Estimated by a model fitted to DFT

Q: What does surrogate r2SCAN+rVV10 give for a BiTaO4(010) [Pnna]/RbErS2(10-14) [R-3m] stack?
A: The ideal work of separation (W_sep) is 0.48 J/m².